# Machine-learning estimates for known or invented materials (not calculations)

With ML-r²SCAN, we obtain for zirconium in aluminum at 750 K a free energy change per solute atom on segregation from the bulk to grain boundaries of -0.43 eV.
Calculations on a Li-for-Ca substitution in CaSiP$_{2}$ (C2/c) with ML-r²SCAN+rVV10 with HSE06 band edges (remark: further charges may be stable) yield a transition level ε(+1/0) measured from the VBM of 0.12 eV.
With ML-r²SCAN, we obtain for the (11-3) surface of Cs2GeAs2 (P-1) a valence band maximum below the vacuum level of 2.59 eV.
Calculations on orthorhombic Y$_{3}$Ge$_{5}$ with ML-r²SCAN yield a predicted bandgap of 0.00 eV.